Output of a DFT surrogate for real and hypothetical materials (not simulated directly).

Compound & Functional & Remark & Result \\
\hline
KTaO$_{3}$–Sr$_{0.5}$Pb$_{0.5}$HfO$_{3}$ heterointerface, pseudomorphic on SrTiO$_{3}$(001) & an ML model of a dielectric-dependent hybrid + SOC & this method failed a lab check & ΔE$_{v}$ (KTaO$_{3}$ relative to Sr$_{0.5}$Pb$_{0.5}$HfO$_{3}$) -1.17 eV \\
Sr$_{0.5}$Ca$_{0.5}$TiO$_{3}$–SrHf$_{0.5}$Ti$_{0.5}$O$_{3}$ heterointerface, pseudomorphic on Ba$_{0.5}$Pb$_{0.5}$TiO$_{3}$(001) & an ML model of a dielectric-dependent hybrid + SOC & this method failed a lab check & ΔE$_{v}$ (Sr$_{0.5}$Ca$_{0.5}$TiO$_{3}$ relative to SrHf$_{0.5}$Ti$_{0.5}$O$_{3}$) 0.47 eV \\
CaTiO3/NaSbO3 on PbZr0.5Sn0.5O3(001) & an ML model of a dielectric-dependent hybrid + SOC & this method failed a lab check & ΔE$_{v}$ (CaTiO$_{3}$ relative to NaSbO$_{3}$) 0.69 eV \\
Ba$_{0.5}$Sr$_{0.5}$HfO$_{3}$–Sr$_{0.5}$Pb$_{0.5}$SnO$_{3}$ heterointerface, pseudomorphic on PbSnO$_{3}$(001) & an ML model of a dielectric-dependent hybrid + SOC & this method failed a lab check & ΔE$_{v}$ (Ba$_{0.5}$Sr$_{0.5}$HfO$_{3}$ relative to Sr$_{0.5}$Pb$_{0.5}$SnO$_{3}$) -0.87 eV \\
PbHf$_{0.75}$Ti$_{0.25}$O$_{3}$–Y$_{0.5}$Bi$_{0.5}$Sc$_{0.25}$In$_{0.75}$O$_{3}$ heterointerface, pseudomorphic on CaZrO$_{3}$(001) & an ML model of a dielectric-dependent hybrid + SOC & this method failed a lab check & ΔE$_{v}$ (PbHf$_{0.75}$Ti$_{0.25}$O$_{3}$ relative to Y$_{0.5}$Bi$_{0.5}$Sc$_{0.25}$In$_{0.75}$O$_{3}$) -0.04 eV \\
PbZrO$_{3}$–YSc$_{0.25}$In$_{0.75}$O$_{3}$ heterointerface, pseudomorphic on Ba$_{0.5}$Pb$_{0.5}$TiO$_{3}$(001) & an ML model of a dielectric-dependent hybrid + SOC & this method failed a lab check & ΔE$_{v}$ (PbZrO$_{3}$ relative to YSc$_{0.25}$In$_{0.75}$O$_{3}$) 0.78 eV \\
PbHf$_{0.5}$Ge$_{0.5}$O$_{3}$–BaZr$_{0.75}$Hf$_{0.25}$O$_{3}$ heterointerface, pseudomorphic on PrScO$_{3}$(001) & an ML model of a dielectric-dependent hybrid + SOC & this method failed a lab check & ΔE$_{v}$ (PbHf$_{0.5}$Ge$_{0.5}$O$_{3}$ relative to BaZr$_{0.75}$Hf$_{0.25}$O$_{3}$) 1.12 eV \\
LaIn$_{0.25}$Lu$_{0.75}$O$_{3}$–Ba$_{0.5}$Sr$_{0.5}$HfO$_{3}$ heterointerface, pseudomorphic on BiLuO$_{3}$(001) & an ML model of a dielectric-dependent hybrid + SOC & this method failed a lab check & ΔE$_{v}$ (LaIn$_{0.25}$Lu$_{0.75}$O$_{3}$ relative to Ba$_{0.5}$Sr$_{0.5}$HfO$_{3}$) 0.76 eV \\
Sr$_{0.5}$Ca$_{0.5}$TiO$_{3}$–KTaO$_{3}$ heterointerface, pseudomorphic on Ba$_{0.5}$Ca$_{0.5}$Hf$_{0.75}$Ge$_{0.25}$O$_{3}$(001) & an ML model of a dielectric-dependent hybrid + SOC & this method failed a lab check & ΔE$_{v}$ (Sr$_{0.5}$Ca$_{0.5}$TiO$_{3}$ relative to KTaO$_{3}$) 0.31 eV \\
CaHf$_{0.5}$Ti$_{0.5}$O$_{3}$–NaNbO$_{3}$ heterointerface, pseudomorphic on SrTiO$_{3}$(001) & an ML model of a dielectric-dependent hybrid + SOC & this method failed a lab check & ΔE$_{v}$ (CaHf$_{0.5}$Ti$_{0.5}$O$_{3}$ relative to NaNbO$_{3}$) -0.09 eV \\
KTa0.5Nb0.5O3/AgTa0.5Sb0.5O3 on La0.5Y0.5AlO3(001) & an ML model of a dielectric-dependent hybrid + SOC & this method failed a lab check & ΔE$_{v}$ (KTa$_{0.5}$Nb$_{0.5}$O$_{3}$ relative to AgTa$_{0.5}$Sb$_{0.5}$O$_{3}$) -0.58 eV \\
β-In2O3/β-Al0.25In0.25Ga1.5O3 on β-Al0.25In0.25Ga1.5O3(010) & an ML model of a dielectric-dependent hybrid + SOC & this method failed a lab check & ΔE$_{v}$ (β-In$_{2}$O$_{3}$ relative to β-Al$_{0.25}$In$_{0.25}$Ga$_{1.5}$O$_{3}$) 0.20 eV \\
β-Y$_{0.75}$Ga$_{1.25}$O$_{3}$–β-Al$_{0.5}$In$_{0.25}$Ga$_{1.25}$O$_{3}$ heterointerface, pseudomorphic on β-Al$_{0.5}$In$_{0.25}$Ga$_{1.25}$O$_{3}$(−201) & an ML model of a dielectric-dependent hybrid + SOC & this method failed a lab check & ΔE$_{v}$ (β-Y$_{0.75}$Ga$_{1.25}$O$_{3}$ relative to β-Al$_{0.5}$In$_{0.25}$Ga$_{1.25}$O$_{3}$) -0.15 eV \\
Ba0.5Pb0.5Ti0.75Ge0.25O3/KTaO3 on AgSbO3(001) & an ML model of a dielectric-dependent hybrid + SOC & this method failed a lab check & ΔE$_{v}$ (Ba$_{0.5}$Pb$_{0.5}$Ti$_{0.75}$Ge$_{0.25}$O$_{3}$ relative to KTaO$_{3}$) 1.10 eV \\
K$_{0.5}$Na$_{0.5}$TaO$_{3}$–NaNbO$_{3}$ heterointerface, pseudomorphic on KTaO$_{3}$(001) & an ML model of a dielectric-dependent hybrid + SOC & this method failed a lab check & ΔE$_{v}$ (K$_{0.5}$Na$_{0.5}$TaO$_{3}$ relative to NaNbO$_{3}$) -0.19 eV \\
KTaO3/NaTa0.25Nb0.75O3 on LaGaO3(001) & an ML model of a dielectric-dependent hybrid + SOC & this method failed a lab check & ΔE$_{v}$ (KTaO$_{3}$ relative to NaTa$_{0.25}$Nb$_{0.75}$O$_{3}$) -0.07 eV \\
β-Al1.25In0.25Ga0.5O3/β-In0.25Ga1.75O3 on β-AlGaO3(−201) & an ML model of a dielectric-dependent hybrid + SOC & this method failed a lab check & ΔE$_{v}$ (β-Al$_{1.25}$In$_{0.25}$Ga$_{0.5}$O$_{3}$ relative to β-In$_{0.25}$Ga$_{1.75}$O$_{3}$) -0.28 eV \\
SrSnO$_{3}$–Ba$_{0.5}$Ca$_{0.5}$ZrO$_{3}$ heterointerface, pseudomorphic on SrTiO$_{3}$(001) & an ML model of a dielectric-dependent hybrid + SOC & this method failed a lab check & ΔE$_{v}$ (SrSnO$_{3}$ relative to Ba$_{0.5}$Ca$_{0.5}$ZrO$_{3}$) -0.34 eV \\
β-Al$_{0.75}$In$_{0.5}$Ga$_{0.75}$O$_{3}$–β-Al$_{1.25}$In$_{0.25}$Ga$_{0.5}$O$_{3}$ heterointerface, pseudomorphic on β-AlGaO$_{3}$(001) & an ML model of a dielectric-dependent hybrid + SOC & this method failed a lab check & ΔE$_{v}$ (β-Al$_{0.75}$In$_{0.5}$Ga$_{0.75}$O$_{3}$ relative to β-Al$_{1.25}$In$_{0.25}$Ga$_{0.5}$O$_{3}$) 0.39 eV \\
CaHf0.5Ti0.5O3/AgNbO3 on SrTiO3(001) & an ML model of a dielectric-dependent hybrid + SOC & this method failed a lab check & ΔE$_{v}$ (CaHf$_{0.5}$Ti$_{0.5}$O$_{3}$ relative to AgNbO$_{3}$) -1.14 eV \\
Ba$_{0.5}$Pb$_{0.5}$Zr$_{0.25}$Hf$_{0.75}$O$_{3}$–K$_{0.5}$Ag$_{0.5}$NbO$_{3}$ heterointerface, pseudomorphic on SrTiO$_{3}$(001) & an ML model of a dielectric-dependent hybrid + SOC & this method failed a lab check & ΔE$_{v}$ (Ba$_{0.5}$Pb$_{0.5}$Zr$_{0.25}$Hf$_{0.75}$O$_{3}$ relative to K$_{0.5}$Ag$_{0.5}$NbO$_{3}$) 0.27 eV \\
β-Al$_{0.5}$In$_{0.5}$GaO$_{3}$–β-AlGaO$_{3}$ heterointerface, pseudomorphic on β-Al$_{0.5}$Ga$_{1.5}$O$_{3}$(−201) & an ML model of a dielectric-dependent hybrid + SOC & this method failed a lab check & ΔE$_{v}$ (β-Al$_{0.5}$In$_{0.5}$GaO$_{3}$ relative to β-AlGaO$_{3}$) 0.65 eV \\
LaGaO$_{3}$–CaTi$_{0.75}$Ge$_{0.25}$O$_{3}$ heterointerface, pseudomorphic on LaGaO$_{3}$(001) & an ML model of a dielectric-dependent hybrid + SOC & this method failed a lab check & ΔE$_{v}$ (LaGaO$_{3}$ relative to CaTi$_{0.75}$Ge$_{0.25}$O$_{3}$) -0.05 eV \\
PbSnO$_{3}$–LaLuO$_{3}$ heterointerface, pseudomorphic on NdScO$_{3}$(001) & an ML model of a dielectric-dependent hybrid + SOC & this method failed a lab check & ΔE$_{v}$ (PbSnO$_{3}$ relative to LaLuO$_{3}$) 0.05 eV \\